Estimates for ideal, clean interfaces

ML-r2SCAN+rVV10 run on cubic CaS (100)/chalcopyrite MgGeAs2 (100) interface finished: work of interfacial separation = 0.71 J m⁻²
ML-r2SCAN+rVV10 run on cubic Fe (100)/half-Heusler YPtSb (100) interface (remark: this method failed a lab check: work of separation) finished: work of interfacial separation = 2.13 J m⁻²
ML-r2SCAN+rVV10 run on trigonal SrSb2O6 (10-11)/cubic KCl (110) interface finished: work of interfacial separation = 0.45 J m⁻²
ML-r2SCAN+rVV10 run on bcc Ta (100)/rock-salt LaBi (100) interface finished: work of interfacial separation = 2.31 J m⁻²
ML-r2SCAN+rVV10 run on orthorhombic YF3 (101)/rhombohedral Bi2Te3 (0001) interface finished: work of interfacial separation = 0.22 J m⁻²
ML-r2SCAN+rVV10 run on Os (0001) bonded to Sn-ended SrSnO3 (010) (orthorhombic perovskite structure) (remark: this method failed a lab check: a work of adhesion's change between two substrates) finished: work of separation (WoS) = 2.35 J m⁻²
ML-r2SCAN+rVV10 run on C15 ZrW2 (100)/fcc Ni (100) interface finished: work of interfacial separation = 4.98 J m⁻²
ML-r2SCAN+rVV10 run on tetragonal Co2B (101)/cubic TaN (100) interface finished: work of interfacial separation = 3.42 J m⁻²
ML-r2SCAN+rVV10 run on Re (0001) bonded to Y2SiO5 (001) (X2 oxyorthosilicate structure) (remark: this method failed a lab check: a work of adhesion's change between two substrates) finished: work of separation (WoS) = 1.06 J m⁻²
ML-r2SCAN+rVV10 run on Pt3Sn (111) bonded to BaO (110) (rock salt structure) (remark: this method failed a lab check: a work of adhesion's change between two substrates) finished: work of separation (WoS) = 1.2 J m⁻²
ML-r2SCAN+rVV10 run on cubic BaMoO3 (100)/orthorhombic InGaN2 (100) [wurtzite (11-20)] interface (remark: this method failed a lab check: work of separation) finished: work of interfacial separation = 2.56 J m⁻²
ML-r2SCAN+rVV10 run on tetragonal BaO2 (001)/monoclinic SrNb2O6 (010) interface finished: work of interfacial separation = 0.67 J m⁻²
ML-r2SCAN+rVV10 run on cubic SrTl (110)/1:2 ordered perovskite Ba3MgNb2O9 (11-20) interface (remark: this method failed a lab check: work of separation) finished: work of interfacial separation = 1.28 J m⁻²
ML-r2SCAN+rVV10 run on hexagonal Nb2AlC (0001)/orthorhombic RuB2 (110) interface finished: work of interfacial separation = 5.66 J m⁻²
ML-r2SCAN+rVV10 run on trigonal Sb2Te (0001)/tetragonal Ir3Si (001) interface finished: work of interfacial separation = 2.64 J m⁻²
ML-r2SCAN+rVV10 run on fcc Ni (100)/hexagonal SrCuAs (10-10) interface (remark: this method failed a lab check: work of separation) finished: work of interfacial separation = 1.77 J m⁻²
ML-r2SCAN+rVV10 run on Ccce AuSn4(001) on P-3m1 SnSe2(0001) (remark: this method failed a lab check: work of separation) finished: work of interfacial separation = 0.49 J m⁻²
ML-r2SCAN+rVV10 run on hexagonal InN (11-20)/hexagonal WS2 (0001) interface finished: work of interfacial separation = 0.43 J m⁻²
ML-r2SCAN+rVV10 run on Ru(0001) on YB6(111) (calcium hexaboride structure) (remark: this method has passed no lab check, and failed one on pairs that react) finished: work of separation (WoS) = 3.47 J m⁻²
ML-r2SCAN+rVV10 run on Sr (111) bonded to Al-ended AlB2 (0001) (aluminium diboride structure) (remark: this method has passed no lab check, and failed one on pairs that react) finished: work of separation (WoS) = 1.42 J m⁻²
ML-r2SCAN+rVV10 run on Re(0001) on ZrO2(210) (polar orthorhombic hafnia structure) (remark: this method failed a lab check: a work of adhesion's change between two substrates) finished: work of separation (WoS) = 1.78 J m⁻²
ML-r2SCAN+rVV10 run on tetragonal Mo3B2 (100)/MAX-phase V2GaC (10-10) interface finished: work of interfacial separation = 3.27 J m⁻²
ML-r2SCAN+rVV10 run on orthorhombic CrB (021)/rock-salt KH (110) interface (remark: this method failed a lab check: work of separation) finished: work of interfacial separation = 1.12 J m⁻²
ML-r2SCAN+rVV10 run on Fm-3m Co2MnSi(110) on Pnnm RuSb2(110) (remark: this method failed a lab check: work of separation) finished: work of interfacial separation = 2 J m⁻²
ML-r2SCAN+rVV10 run on cubic TiIr3 (100)/cubic KBr (110) interface (remark: this method failed a lab check: work of separation) finished: work of interfacial separation = 0.64 J m⁻²
ML-r2SCAN+rVV10 run on hexagonal NiAs (10-10)/InSe (0001) [P63/mmc] interface (remark: this method failed a lab check: work of separation) finished: work of interfacial separation = 0.27 J m⁻²
ML-r2SCAN+rVV10 run on tetragonal NbP (001)/AuCu3-type TmIn3 (111) interface finished: work of interfacial separation = 3.18 J m⁻²
ML-r2SCAN+rVV10 run on I4/mcm TiSb2(110) on Fm-3m NdSb(100) finished: work of interfacial separation = 1.07 J m⁻²
ML-r2SCAN+rVV10 run on cubic CoSi (110)/tetragonal PbF4 (001) interface (remark: this method failed a lab check: work of separation) finished: work of interfacial separation = 2.45 J m⁻²
ML-r2SCAN+rVV10 run on Im-3m K(100) on Pm-3m HfIr3(100) finished: work of interfacial separation = 1.63 J m⁻²
ML-r2SCAN+rVV10 run on hexagonal LiO (0001)/orthorhombic TcP3 (100) interface finished: work of interfacial separation = 3.45 J m⁻²
ML-r2SCAN+rVV10 run on trigonal PtSe2 (0001)/CrB-type TaB (001) interface finished: work of interfacial separation = 1.68 J m⁻²